Estimates for ideal, clean interfaces

Compound & Method & Remark & Work of separation W_sep [J m-2] \\
\hline
I4/mcm Hf2Ge(112) on P42/mnm Ti2N(210) & ML-r²SCAN+rVV10 & - & 3.72 \\
Nb2C (201) on top of MoB2 (10-11) & ML-r²SCAN+rVV10 & - & 5.51 \\
Pa (101) on top of Ba2Nb5O9 (001) & ML-r²SCAN+rVV10 & - & 2.71 \\
Sb2Te (0001) on top of Cu2MgSiS4 (010) & ML-r²SCAN+rVV10 & this method failed a lab check: work of separation & 0.3 \\
Ca4P2O (001) on top of cubic ZrO2 (111) & ML-r²SCAN+rVV10 & - & 0.82 \\
HfGe2 (010) on top of Bi2SiO5 (110) & ML-r²SCAN+rVV10 & this method failed a lab check: work of separation & 1.79 \\
LuPd (100) on top of TaN (10-10) [P-6m2] & ML-r²SCAN+rVV10 & - & 3.31 \\
Ga (100) on top of TiRe (110) & ML-r²SCAN+rVV10 & - & 3.69 \\
YSe (100) on top of ScAl3 (100) & ML-r²SCAN+rVV10 & - & 1.81 \\
Fm-3m Ir(111) on I41/amd LuVO4(100) & ML-r²SCAN+rVV10 & this method failed a lab check: work of separation & 1 \\
Im-3m Cs(110) on F-43m SiC(110) & ML-r²SCAN+rVV10 & this method failed a lab check: work of separation & 0.97 \\
Fm-3m Ar(110) on P63/mmc TlInS2(10-12) & ML-r²SCAN+rVV10 & - & 0.15 \\